Estimates, from a fitted model

Each compound, then its ML-estimated longitudinal sound velocity [km/sec]
Ba4SbPO (I4mm): 3.7